Machine-learning estimates, not calculations

Task: estimate the estimated HSE06 result for a complex of C substituting for Al and the Ga-on-La substitution at nearest-neighbour separation in rhombohedral LaAlO3 (R-3c).
Answer: pair binding energy (C_Al(+1) + Ga_La(0) → C_Al–Ga_La(+1)) 0.69 eV

Task: estimate the ML-predicted HSE06 result for the nearest-neighbour pair of Lu substituting for Hf and the Be-on-Hf substitution in polar orthorhombic HfO2.
Answer: binding energy (positive if they attract) (Be_Hf(+1) + Lu_Hf(0) → Be_Hf–Lu_Hf(+1)) 1.21 eV

Q: What does ML-estimated HSE06 give for Na on the Zr site paired with Y in place of one Zr atom in baddeleyite (ZrO2)?
A: The binding energy of the -2 complex is 0.18 eV.

Q: What does ML-HSE06 give for Cl on the O sublattice and Mg substituting for Sn side by side in litharge-type SnO?
A: The fixed-charge binding energy for Cl_O(+1) + Mg_Sn(-2) → Cl_O–Mg_Sn(-1) is 0.8 eV.

Q: What does estimated HSE06 give for a single I atom replacing O and an interstitial K atom side by side in rutile GeO2?
A: The binding energy (positive if they attract) (between neutral defects) is -0.19 eV.

Task: estimate the ML-predicted HSE06 result for Ge on Ga's site next to interstitial Co in β-Ga2O3.
Answer: binding energy of the neutral pair -0.2 eV

Q: What does ML-predicted HSE06 give for the Ca-on-Si substitution in the first coordination shell of P substituting for Si in β-Si3N4?
A: The binding energy (positive if they attract) (between neutral defects) is 4.8 eV.

Q: What does estimated HSE06 give for a complex of tin in place of one strontium atom and a sodium atom at an interstitial site in tetragonal SrTiO3?
A: The pair binding energy (Sn_Sr(+2) + Na_i(+1) → Sn_Sr–Na_i(+3)) is 0.14 eV.

Task: estimate the surrogate HSE06 result for the nearest-neighbour pair of As at a site normally held by Si and the Cr interstitial in 4H-SiC.
Answer: binding energy (positive if they attract) (Fermi level at the valence band's top) -1.05 eV

Q: What does ML-predicted HSE06 give for Fe on Mg's site next to Sc on Mg's site in rock-salt MgO?
A: The binding energy of the +2 complex is -0.42 eV.

Q: What does estimated HSE06 give for C on As's site next to interstitial Ni in cubic BAs?
A: The binding energy associated with C_As(-1) + Ni_i(0) + h⁺ → C_As–Ni_i(0) is 0.52 eV.

Q: What does ML-estimated HSE06 give for the Mg_Hf-O_i complex in HfZrO4 (Pc) (an ordered alloy)?
A: The binding energy (positive if they attract) (Mg_Hf(-1) + O_i(+2) → Mg_Hf–O_i(+1)) is 1.67 eV.

Q: What does estimated HSE06 give for Cl on C's site next to interstitial Be in diamond?
A: The binding energy of the pair in charge state +2 is 0.73 eV.

Task: estimate the estimated HSE06 result for a single Sn atom replacing Y next to Hf on the Y sublattice in C-type Y2O3.
Answer: stabilization energy of the pair in Hf_Y(0) + Sn_Y(-2) → Hf_Y–Sn_Y(-2) 0.72 eV

Task: estimate the surrogate HSE06 result for interstitial F next to interstitial N in wurtzite GaN (P63mc).
Answer: charge-conserving binding energy for F_i(-1) + N_i(-1) → F_i–N_i(-2) 0.16 eV

Q: What does ML-predicted HSE06 give for a gallium-for-silicon substitution adjacent to a vanadium interstitial in α-quartz silicon dioxide?
A: The binding energy (positive if they attract) (Ga_Si(-1) + vanadium_i(+1) → Ga_Si–vanadium_i(0)) is 1.53 eV.

Q: What does ML-estimated HSE06 give for As on the W site paired with Se in place of one S atom in bulk 2H-WS2?
A: The binding energy evaluated at the valence band's top is -0.07 eV.

Task: estimate the surrogate HSE06 result for Fe on In's site next to Ta on In's site in InGaZnO4 (P2/m) (an ordered alloy).
Answer: neutral binding energy 1.26 eV

Q: What does surrogate HSE06 give for Zn in place of one Ge atom beside Cl substituting for Ge in alpha-Ge?
A: The energy lowering upon pairing, Cl_Ge(+2) + Zn_Ge(-2) → Cl_Ge–Zn_Ge(0) is 1.92 eV.

Task: estimate the ML-HSE06 result for the Sb-on-Cd substitution directly beside the Cd_Te substitutional defect in cubic CdTe.
Answer: fixed-charge binding energy (q = +1) 0.81 eV

Task: estimate the estimated HSE result for a pair made of Ge replacing Al and the vanadium interstitial in aluminium nitride (AlN).
Answer: E_b ((Ge_Al–vanadium_i)⁺⁴ formed from Ge_Al⁺¹ + vanadium_i⁺³, positive = bound) -1.59 eV

Task: estimate the ML-HSE06 result for Al substituting for B adjacent to an extra Ni atom between lattice sites in BN (F-43m).
Answer: pair binding energy at total charge +2 0.14 eV

Task: estimate the estimated HSE06 result for strontium in place of one tungsten atom beside an Al_W substitution in bulk 2H-WSe2.
Answer: complex binding energy for total charge +1 1.51 eV

Task: estimate the surrogate HSE06 result for C on La's site next to C on O's site in hexagonal La2O3 (P-3m1).
Answer: binding energy of the neutral pair 4.37 eV

Task: estimate the surrogate HSE06 result for a nearest-neighbor pair of Zn on the Be site and a La_Be substitution in wurtzite BeO (P63mc).
Answer: binding energy (positive if they attract) (La_Be(-1) + Zn_Be(-2) → La_Be–Zn_Be(-3)) 0.5 eV

Q: What does ML-estimated HSE06 give for the nearest-neighbour configuration of the Li_Ge substitutional defect and As at a site normally held by Si in zinc-blende SiGe (an ordered alloy)?
A: The binding energy for all-neutral constituents is 2.16 eV.

Task: estimate the surrogate HSE06 result for a Ni_i interstitial beside substitutional Nb on the Sn sublattice in rutile SnO2 (P42/mnm).
Answer: pair binding energy for a Fermi level at the valence band's top -0.74 eV

Q: What does surrogate HSE06 give for N at an interstitial site paired with Nb substituting for Zn at nearest-neighbour distance in zinc-blende ZnS (F-43m)?
A: The binding energy associated with Nb_Zn(+1) + N_i(0) → Nb_Zn–N_i(+1) is 0.52 eV.

Task: estimate the estimated HSE06 result for C at a site normally held by Ga adjacent to Fe at an interstitial site in zinc-blende GaP (F-43m).
Answer: charge-neutral pair binding energy 0.95 eV

Task: estimate the estimated HSE06 result for the nearest-neighbour pair of the F-on-N substitution and Na occupying one Si site in orthorhombic Si2N2O.
Answer: binding energy (positive if they attract) (F_N(+2) + Na_Si(0) → F_N–Na_Si(+2)) 2.39 eV

Task: estimate the estimated HSE06 result for interstitial Co beside a Pd atom occupying a Si site in silicon.
Answer: binding energy (positive if they attract) (Pd_Si(0) + Co_i(+1) → Pd_Si–Co_i(+1)) 0.6 eV

Task: estimate the estimated HSE06 result for the 1NN complex of the Sr_Mo substitutional defect with N occupying one S site in bulk 2H-MoS2.
Answer: pair binding energy (N_S(-1) + Sr_Mo(-2) → N_S–Sr_Mo(-3)) -0.48 eV